AlCuRbF6 (Pnma)
functional: ML-r2SCAN shifted to the HSE06 gap
efficiency of an ideal solar cell 0.5 μm thick by direct absorption: 0.0 %

CeLiNaBr6 (P-31c)
functional: ML-r2SCAN+rVV10 shifted to the HSE06 gap
efficiency of an ideal solar cell 0.5 μm thick by direct absorption: 8.7 %

Se3O2 (Cc)
functional: ML-r2SCAN+rVV10 shifted to the HSE06 gap
efficiency of an ideal solar cell 0.5 μm thick by direct absorption: 6.4 %

AgBa2MnO4 (P4/mmm)
functional: ML-r2SCAN shifted to the HSE06 gap
efficiency of an ideal solar cell 0.5 μm thick by direct absorption: 7.4 %

Hg3In4Cd12Se12S13 (R3)
functional: ML-r2SCAN+rVV10 shifted to the HSE06 gap
efficiency of an ideal solar cell 0.5 μm thick by direct absorption: 26.4 %

Al2Na2Rb3KH12 (Fm-3m)
functional: ML-r2SCAN shifted to the HSE06 gap
efficiency of an ideal solar cell 0.5 μm thick by direct absorption: 0.0 %

Ra2CaSc(BO3)3 (P-1)
functional: ML-r2SCAN shifted to the HSE06 gap
efficiency of an ideal solar cell 0.5 μm thick by direct absorption: 0.0 %

RuSr16Si7O32 (P1)
functional: ML-r2SCAN shifted to the HSE06 gap
efficiency of an ideal solar cell 0.5 μm thick by direct absorption: 1.0 %

TiLiKO3 (R-3c)
functional: ML-r2SCAN shifted to the HSE06 gap
efficiency of an ideal solar cell 0.5 μm thick by direct absorption: 0.0 %

Hf2Gd2Ca2Sr2O15 (Pnma)
functional: ML-r2SCAN shifted to the HSE06 gap
efficiency of an ideal solar cell 0.5 μm thick by direct absorption: 0.1 %

Mo4Sr5Te4Se7 (Imm2)
functional: ML-r2SCAN+rVV10 shifted to the HSE06 gap
efficiency of an ideal solar cell 0.5 μm thick by direct absorption: 22.9 %

Sn2Mn3Fr2H4F8 (Pc)
functional: ML-r2SCAN+U shifted to the HSE06 gap
efficiency of an ideal solar cell 0.5 μm thick by direct absorption: 0.6 %

Ba4PtO6 (R-3c)
functional: ML-r2SCAN+rVV10 shifted to the HSE06 gap
efficiency of an ideal solar cell 0.5 μm thick by direct absorption: 0.5 %

CsRbSnBrCl5 (Imm2)
functional: ML-r2SCAN shifted to the HSE06 gap
efficiency of an ideal solar cell 0.5 μm thick by direct absorption: 0.3 %

thortveitite-type copper(II) pyroarsenate
functional: ML-r2SCAN shifted to the HSE06 gap
efficiency of an ideal solar cell 0.5 μm thick by direct absorption: 0.2 %

Pd2CoO6 (P-31m)
functional: ML-r2SCAN+U+rVV10 shifted to the HSE06 gap
efficiency of an ideal solar cell 0.5 μm thick by direct absorption: 9.8 %